Values estimated by a neural network for possibly hypothetical materials:

When Au₂Y₂Cu₃ (space group R3̄m) is calculated with ML-DFT (r2SCAN), the volume is 18.5 Å³ per atom.
When Pt₂La₂B (space group C2/c) is calculated with ML-DFT (r2SCAN), the volume is 21.1 Å³ per atom.
When Ag3Pt8Zn2 (space group Cmmm) is calculated with ML-DFT (r2SCAN), the volume is 15.8 Å³ per atom.
When TbSrBaSbO₆ (space group F4̄3m) is calculated with ML-DFT (r2SCAN), the volume is 14.8 Å³ per atom.